Output of a DFT surrogate (not simulated directly):

VBi2O5 [Pnma] by ML-r2SCAN+U -> vibrational free energy (600 K) -83 meV/atom
CoAs$_{2}$GeO$_{6}$ [R3] by ML-r2SCAN+U -> vibrational free energy (600 K) -52 meV/atom
Hg$_{3}$Bi$_{4}$Sb$_{2}$ [C2/c] by ML-r2SCAN+rVV10 -> vibrational free energy (600 K) -305 meV/atom
NdFe3Sc4O12 [P-1, No. 2] by ML-r2SCAN+U -> vibrational free energy (600 K) -41 meV/atom
HgBeSe2 [Pna21] by ML-r2SCAN meta-GGA -> vibrational free energy (600 K) -163 meV/atom
double perovskite Ba2CoWO6 by ML-r2SCAN+U -> vibrational free energy (600 K) -78 meV/atom
La2Si3O3N4 [P-421m] by ML-r2SCAN meta-GGA -> vibrational free energy (600 K) -7 meV/atom
Rb$_{3}$Nd$_{2}$Cl$_{9}$ [R-3c] by ML-r2SCAN+rVV10 -> vibrational free energy (600 K) -227 meV/atom
cadmium(II) selenide [P6$_{3}$mc] by ML-r2SCAN+rVV10 -> vibrational free energy (600 K) -220 meV/atom
SrMg2Pt2O7 [I4/mmm] by ML-r2SCAN+U -> vibrational free energy (600 K) -43 meV/atom
Sc$_{3}$Zn$_{4}$Cr$_{4}$InO$_{16}$ [P3] by ML-r2SCAN+U -> vibrational free energy (600 K) -34 meV/atom
Gd$_{4}$Nb$_{4}$S$_{3}$O$_{9}$ [Pc] by ML-r2SCAN+U -> vibrational free energy (600 K) -70 meV/atom